Estimated by a model fitted to DFT

{"compound": "HfO2", "space_group": "P21/c", "system": "N migration by the interstitial mechanism, monoclinic, charge -3", "method": "ML-DFT (r2SCAN)", "migration barrier [eV]": 2.07}